formula & theory & unrelaxed work of adhesion [J m-2] \\
\hline
monolayer SnSe on a Re(10$\bar{1}$0) electrode & ML-r2SCAN+rVV10 & 3.33 \\
monolayer PtSe$_{2}$ on a Cd(10$\bar{1}$0) electrode & ML-r2SCAN+rVV10 & 0.50 \\